Surrogate-model predictions

formula & functional & interface separation energy [J/m2] \\
\hline
Pm-3m TbHg(111) on Fm-3m Ir(100) & surrogate r²SCAN+rVV10 & 4.45 \\